Surrogate-model predictions

Pn-3m SiC2N4(110) on Pn-3m Ag2O(110) by ML-estimated r²SCAN+rVV10 => work of separation 0.48 J/m²
Ni2B(101)/Ni3B(001) interface by ML-estimated r²SCAN+rVV10 => work of separation 5.05 J/m²
P4/nmm LaCuOSe(102) on Fm-3m RbF(100) by ML-estimated r²SCAN+rVV10 => work of separation 0.55 J/m²
C2/c GdNbO4(010) on I-42d MgGeAs2(100) by ML-estimated r²SCAN+rVV10 => work of separation 0.64 J/m²
FeAl3Si2(110)/SiC(110) [F-43m] interface by ML-estimated r²SCAN+rVV10 (remark: this method failed a lab check: work of separation) => work of separation 2.8 J/m²
LaSF(001)/CaZrO3(010) interface by ML-estimated r²SCAN+rVV10 => work of separation 1.18 J/m²
Pnma NiGe(101) on Cmcm AgCuS(100) by ML-estimated r²SCAN+rVV10 (remark: this method failed a lab check: work of separation) => work of separation 1.68 J/m²
Na(110) on Ni2Si(100) (Co2Si structure) by ML-estimated r²SCAN+rVV10 (remark: this method has passed no lab check, and failed one on pairs that react) => work of separation 1.57 J/m²
Os(0001)/LaOF(101) interface by ML-estimated r²SCAN+rVV10 (remark: this method failed a lab check: work of separation) => work of separation 1.19 J/m²
Ti3AlC(100)/Li3NbO4(100) interface by ML-estimated r²SCAN+rVV10 (remark: this method failed a lab check: work of separation) => work of separation 2.51 J/m²
LaBi(100)/TiS3(101) interface by ML-estimated r²SCAN+rVV10 (remark: this method failed a lab check: work of separation) => work of separation 0.7 J/m²
Ru2B3(10-12)/AlO2H(100) interface by ML-estimated r²SCAN+rVV10 (remark: this method failed a lab check: work of separation) => work of separation 1.03 J/m²
ScNi2(110)/MgNb2O6(010) interface by ML-estimated r²SCAN+rVV10 (remark: this method failed a lab check: work of separation) => work of separation 2.1 J/m²
Al(100)/Pd(100) interface by ML-estimated r²SCAN+rVV10 => work of separation 5.6 J/m²
Ibam Ti6Ge5(010) on F-43m AlAs(100) by ML-estimated r²SCAN+rVV10 (remark: this method failed a lab check: work of separation) => work of separation 1.77 J/m²
Nb3Se4(10-10)/ZnSe(110) interface by ML-estimated r²SCAN+rVV10 (remark: this method failed a lab check: work of separation) => work of separation 0.8 J/m²
RuAl(110) bonded to La2SiO5(100) by ML-estimated r²SCAN+rVV10 (remark: this method failed a lab check: a work of adhesion's change between two substrates) => work of separation 1.12 J/m²
SiC(110) [F-43m]/Cu2HgSiTe4(110) interface by ML-estimated r²SCAN+rVV10 => work of separation 1.13 J/m²
Pt(111) on PtCoO2(11−20) (delafossite structure) by ML-estimated r²SCAN+rVV10 (remark: this method has passed no lab check, and failed one on pairs that react) => work of separation 2.46 J/m²
Pd16S7(110)/ScPdSb(110) interface by ML-estimated r²SCAN+rVV10 (remark: this method failed a lab check: work of separation) => work of separation 2.66 J/m²
P-3m1 Ag2F(10-10) on P-3m1 Ag2BaS2(10-11) by ML-estimated r²SCAN+rVV10 (remark: this method failed a lab check: work of separation) => work of separation 1.03 J/m²
I4/mcm Cr5B3(112) on Pnma TiB(001) by ML-estimated r²SCAN+rVV10 => work of separation 5.53 J/m²
Fd-3m LiZn(111) on Cmcm TaB(010) by ML-estimated r²SCAN+rVV10 => work of separation 2.91 J/m²
rhombohedral GeTe(11-20)/NbRuSb(110) interface by ML-estimated r²SCAN+rVV10 => work of separation 2.1 J/m²
ZrRh3(100)/AlAs(100) interface by ML-estimated r²SCAN+rVV10 (remark: this method failed a lab check: work of separation) => work of separation 3.79 J/m²
V2AlC(0001)/Ba3SiO5(112) interface by ML-estimated r²SCAN+rVV10 (remark: this method failed a lab check: work of separation) => work of separation 0.84 J/m²
P3112 V6C5(0001) on P42/mnm GeO2(101) by ML-estimated r²SCAN+rVV10 (remark: this method failed a lab check: work of separation) => work of separation 3.51 J/m²
P6/mmm YB2(10-11) on R-3c Ga2O3(01-12) by ML-estimated r²SCAN+rVV10 (remark: this method failed a lab check: work of separation) => work of separation 2.17 J/m²
V(110) bonded to PdCoO2(01−12) by ML-estimated r²SCAN+rVV10 (remark: this method has passed no lab check, and failed one on pairs that react) => work of separation 4.25 J/m²
Pnma FeB(110) on Pnnm PtGe2(110) by ML-estimated r²SCAN+rVV10 => work of separation 1.86 J/m²
SrO2(001)/Cu3VSe4(100) interface by ML-estimated r²SCAN+rVV10 => work of separation 0.58 J/m²
Co2MnSi(111)/RbF(100) interface by ML-estimated r²SCAN+rVV10 (remark: this method failed a lab check: work of separation) => work of separation 0.48 J/m²